README: all listed values are machine-learned estimates of what the stated method would give and should not be cited as calculations or measurements. Some random noise has been added.

In surrogate r2SCAN+rVV10, the relaxed separation energy per unit area associated with La(111)/VB(101) with an amount of magnesium equivalent to 1.75 ML between film and substrate (remark: this method has passed no lab check, and failed one on pairs that react) is 1.91 J m-2.
In the surrogate r2SCAN+rVV10 description of an overlayer of Mo(110) on baddeleyite-structured HfO2(111) with 0.57 ML of fluorine at the buried interface (remark: this method failed a lab check: a work of adhesion's change between two substrates), the work of separation (relaxed, with the impurity staying on whichever surface gives the lower energy) is 1.8 J m-2.
Going by surrogate r2SCAN+rVV10, the relaxed separation energy per unit area for corundum-structured Al2O3(0001) covered first with 0.54 ML of oxygen and then with Zn(0001) (remark: this method failed a lab check: a work of adhesion's change between two substrates) should be 1.99 J m-2.
In this work, the interfacial work of separation for Cu(111)/β-gallia-structured Ga2O3(010) with titanium at a dose of 6.5e14 cm^-2 between film and substrate (remark: this method failed a lab check: a work of adhesion's change between two substrates) at the surrogate r2SCAN+rVV10 level is 2.6 J m-2.
System: Pd(111) deposited over hydrogen at an areal density of 2.7 nm^-2 on polar orthorhombic hafnia-structured HfO2(110) (remark: not checked against measurements); functional: surrogate DFT-r2SCAN; impurity-modified work of separation: 1.3 J m-2.
The value we adopt for the surrogate r2SCAN+rVV10 relaxed work of separation (impurity left on the energetically preferred surface) of the TiN(001)/MoSi2(001) interface with an amount of fluorine equivalent to 0.60 ML (remark: this method has passed no lab check, and failed one on pairs that react) is 1.6 J m-2.
For Au(001) deposited over 7.1e14 sulfur atoms per square centimetre on MoB2(10-14) (remark: this method has passed no lab check, and failed one on pairs that react), we find the surrogate r2SCAN+rVV10 relaxed work of separation to be about 0.3 J m-2.
Modelling a layer of Ir(111) on a substrate of ZnGa2O4(001) with 0.43 ML of nitrogen sandwiched between them (remark: this method failed a lab check: a work of adhesion's change between two substrates) with surrogate r2SCAN+rVV10, one finds that the relaxed separation work is 0.8 J m-2.
The separation energy per unit area (after relaxation, impurity kept on the side that minimizes the energy) obtained with surrogate r2SCAN+rVV10 for the TiN(001)/ThO2(110) interface after the addition of an amount of boron equivalent to 0.31 ML (remark: this method failed a lab check: a work of adhesion's change between two substrates) is 1.1 J m-2.
Going by surrogate r2SCAN+rVV10, the relaxed work of separation (cost per unit area of detaching the film, with the impurity on the more favourable face) for the Al3Sc(111)/ZrC(001) junction incorporating an amount of hydrogen equivalent to 0.45 ML (remark: this method has passed no lab check, and failed one on pairs that react) should be 1.58 J m-2.
Note that the surrogate DFT-r2SCAN work of separation for Au(111) bonded to zinc blende-structured SiC(110) with titanium at a coverage of 0.54 ML in between (remark: not checked against measurements) is 2.83 J m-2.
Property: separation energy per unit area (after relaxation, impurity kept on the side that minimizes the energy); system: Be(0001) on YB2(10-11) with 10.1 atoms of hydrogen per square nanometre between them (remark: not checked against measurements); surrogate DFT-r2SCAN value: 0.61 J m-2.
Our surrogate DFT-r2SCAN estimate of the relaxed separation energy per unit area for the Al(001)/NaF(110) junction incorporating 7.9 atoms/nm² of boron (remark: not checked against measurements) is 0.6 J m-2.
